Estimates, from a fitted model

For each compound: ML-estimated forbidden gap [electron-volts]; ML-estimated formation energy [eV/atom]
MnTa2O3.51S2.34N0.1: 1.86, -2.15
Co0.09Sn0.91O2: 3.54, -1.91
Na2MgLa2O6: 4.51, -2.89
Ia-3d Ni3In2Ge3O12: 3.12, -1.78
Ti0.19Fe2Si0.81O4: 2.57, -2.20
Al5P3O3: 2.54, -1.87
InGa0.13Ni0.87Cu2O4: 2.19, -1.27
ZnSe0.98O0.02: 2.57, -0.86
Li2CuSn3S8: 1.24, -0.74
Ba2Li0.8AlAg0.2S4: 3.54, -1.94
TiS1.7Se0.3: 0.48, -1.41
K4Hg0.95Cd0.05P2: 1.44, -0.48
Cs2Fe3Se4: 0.88, -0.83
In1.71Sn0.29O3: 3.55, -1.90
Pnma Bi0.1Sb1.9Se2.73S0.27: 1.11, -0.25
PbTe0.55Se0.3325O0.0175S0.1: 0.34, -0.41
Zn0.95Zr0.05O: 3.38, -1.91
Te0.99Se0.01: 0.35, -0.02
La2ZnSnO6: 4.19, -2.91
AgB1.9Al0.1: 1.46, 0.11
ZnW0.29Mo0.71O4: 3.48, -1.99
Ca4PbO6: 3.11, -2.70
Gd3Ta2Al2Fe3O17: 2.40, -3.00
Na2BaSiSe4: 3.30, -1.40
Ho0.3Dy0.7N: 1.62, -1.91
P2_1/c Cr2W3O12: 2.52, -2.22
EuNaGeS4: 1.85, -1.30
MgCd2S0.9Se2.1: 2.64, -1.00
CsCoPSe4: 1.71, -0.62
Ba4Sb3S7.98Se0.02Br: 2.04, -1.45
Cd0.02In0.96Te0.04As0.98: 0.54, -0.28
CeLi2P2Se7: 1.71, -0.96